Estimated by a model fitted to DFT

When HoRh(100) (Pm$\bar{3}$m) deposited on MoB$_2$(10$\bar{1}$4) (R$\bar{3}$m) is calculated with surrogate r²SCAN+rVV10, the ideal work of separation (W$_{sep}$) is 3.8 J m-2.
We ran surrogate r²SCAN+rVV10 on Mo$_3$Si(100) (Pm$\bar{3}$n) deposited on Rb$_2$SnCl$_6$(110) (Fm$\bar{3}$m) (remark: this method failed a lab check: work of separation) and found that its ideal work of separation (W$_{sep}$) is 1.2 J m-2.
We ran surrogate r²SCAN+rVV10 on Pm-3m YZn(111) on P3121 AlPO4(0001) (remark: this method failed a lab check: work of separation) and found that its ideal work of separation (W$_{sep}$) is 2.6 J m-2.
When Rh$_2$P(100) (Fm$\bar{3}$m) deposited on ZnGa$_2$Se$_4$(100) (I$\bar{4}$) is calculated with surrogate r²SCAN+rVV10 (remark: this method failed a lab check: work of separation), the ideal work of separation (W$_{sep}$) is 2.2 J m-2.
We ran surrogate r²SCAN+rVV10 on Cu(100) (Fm$\bar{3}$m) deposited on InVO$_4$(011) (Cmcm) (remark: this method failed a lab check: work of separation) and found that its ideal work of separation (W$_{sep}$) is 1.3 J m-2.
When Ni$_3$N(11$\bar{2}$1) (P6$_3$22) deposited on SrMg(110) (Pm$\bar{3}$m) is calculated with surrogate r²SCAN+rVV10, the ideal work of separation (W$_{sep}$) is 2.7 J m-2.
We ran surrogate r²SCAN+rVV10 on Fe$_4$N(100) (Pm$\bar{3}$m) deposited on ZrS$_3$(001) (P2$_1$/m) (remark: this method failed a lab check: work of separation) and found that its ideal work of separation (W$_{sep}$) is 3 J m-2.
We ran surrogate r²SCAN+rVV10 on CdSe(10$\bar{1}$0) (P6$_3$mc) deposited on KI(100) (Fm$\bar{3}$m) and found that its ideal work of separation (W$_{sep}$) is 0.3 J m-2.
When LaZn$_5$(10$\bar{1}$0) (P6/mmm) deposited on CaMg$_2$Sb$_2$(0001) (P$\bar{3}$m1) is calculated with surrogate r²SCAN+rVV10 (remark: this method failed a lab check: work of separation), the ideal work of separation (W$_{sep}$) is 1.3 J m-2.
When I4/mmm TiAl3(001) on I4/mmm ZrAl3(001) is calculated with surrogate r²SCAN+rVV10, the ideal work of separation (W$_{sep}$) is 4.2 J m-2.
We ran surrogate r²SCAN+rVV10 on Ag(110) (Fm$\bar{3}$m) deposited on TaSi$_2$(10$\bar{1}$0) (P6$_4$22) and found that its ideal work of separation (W$_{sep}$) is 2.3 J m-2.
We ran surrogate r²SCAN+rVV10 on Ir(001)/orthorhombic perovskite-type LaGaO$_3$(010) (remark: this method failed a lab check: a work of adhesion's change between two substrates) and found that its separation work is 2.3 J m-2.
When Pnma Co2Si(001) on P-3m1 SnSe2(0001) is calculated with surrogate r²SCAN+rVV10 (remark: this method failed a lab check: work of separation), the ideal work of separation (W$_{sep}$) is 2.1 J m-2.
We ran surrogate r²SCAN+rVV10 on YOF(0001) (R$\bar{3}$m) deposited on LuNbO$_4$(22$\bar{1}$) (C2/c) and found that its ideal work of separation (W$_{sep}$) is 1.3 J m-2.
We ran surrogate r²SCAN+rVV10 on TlF$_3$(010) (Pnma) deposited on PtS(110) (P4$_2$/mmc) and found that its ideal work of separation (W$_{sep}$) is 1.3 J m-2.
We ran surrogate r²SCAN+rVV10 on I4/m Nb5Se4(100) on Im-3m Ta(100) and found that its ideal work of separation (W$_{sep}$) is 2.7 J m-2.
We ran surrogate r²SCAN+rVV10 on SrSn(001) (Cmcm) deposited on HgIn(01$\bar{1}$2) (R$\bar{3}$m) and found that its ideal work of separation (W$_{sep}$) is 1.2 J m-2.
We ran surrogate r²SCAN+rVV10 on In(110) (I4/mmm) deposited on Nb$_2$GaC(10$\bar{1}$0) (P6$_3$/mmc) and found that its ideal work of separation (W$_{sep}$) is 1.7 J m-2.
When ZrO$_2$(100) (P4$_2$/nmc) deposited on Bi$_{12}$SiO$_{20}$(110) (I23) is calculated with surrogate r²SCAN+rVV10, the ideal work of separation (W$_{sep}$) is 1.5 J m-2.
We ran surrogate r²SCAN+rVV10 on CuS$_2$(110) (Pa$\bar{3}$) deposited on KTaO$_3$(110) (Pm$\bar{3}$m) (remark: this method failed a lab check: work of separation) and found that its ideal work of separation (W$_{sep}$) is 1 J m-2.
When P-62m TaN(11-20) on P42/mnm V8N(100) is calculated with surrogate r²SCAN+rVV10, the ideal work of separation (W$_{sep}$) is 5.4 J m-2.
When Na(110) (Im$\bar{3}$m) deposited on NbP(101) (I4$_1$md) is calculated with surrogate r²SCAN+rVV10, the ideal work of separation (W$_{sep}$) is 1.7 J m-2.
We ran surrogate r²SCAN+rVV10 on Cd(0001)/rock salt-type NaF(110) (remark: this method failed a lab check: a work of adhesion's change between two substrates) and found that its separation work is 0.5 J m-2.
When Ca(111)/orthorhombic perovskite-type YAlO$_3$(010) is calculated with surrogate r²SCAN+rVV10 (remark: this method failed a lab check: a work of adhesion's change between two substrates), the separation work is 2.7 J m-2.